crystal, functional, remark, energy of formation from the elements [eV per atom]
glassy GaGeTeS (atomic ratio Ga:Ge:Te:S = 13:3:48:36), ML-r2SCAN+rVV10, a learned potential made the glass, -0.18
glassy Si26Al10.8La3.2O34.2N25.8, ML-r2SCAN+rVV10, a learned potential made the glass, -2.22
amorphous Sb35In23Se42, ML-r2SCAN+rVV10, a learned potential made the glass, -0.26
amorphous Fe62Y30B8 oxide, ML-r2SCAN+rVV10, a learned potential made the glass, -2.73
amorphous Hf93Ti5Al2 oxide, ML-r2SCAN+rVV10, a learned potential made the glass, -3.70
amorphous Ge21Se45Te34, ML-r2SCAN+rVV10, a learned potential made the glass, -0.07
glassy Y16.1Zr9B8.6Si3.7O62.5, ML-r2SCAN+rVV10, a learned potential made the glass, -3.47
non-crystalline MoNiNb (atomic ratio Mo:Ni:Nb = 65:21:14), ML-DFT-r2SCAN, a learned potential made the glass, 0.21
non-crystalline PtCoB (atomic ratio Pt:Co:B = 78:12:10), ML-DFT-r2SCAN, a learned potential made the glass, -0.13
glassy Nb28.3La3.1O54.9N13.7, ML-r2SCAN+rVV10, a learned potential made the glass, -2.64
amorphous Ta79W21 oxide, ML-r2SCAN+rVV10, a learned potential made the glass, -2.84
a-Co74B21P5, ML-DFT-r2SCAN, a learned potential made the glass, -0.01
glassy Hf15.5Ti10.3Nb6.5O67.7, ML-r2SCAN+rVV10, a learned potential made the glass, -3.41
glassy Hf23.7Si6.8La3.4O66.1, ML-r2SCAN+rVV10, a learned potential made the glass, -3.58
glassy Zr14.3La12.1Al8.1Si2.2O63.3, ML-r2SCAN+rVV10, a learned potential made the glass, -3.59
amorphous Si35Te59Se6, ML-r2SCAN+rVV10, a learned potential made the glass, -0.01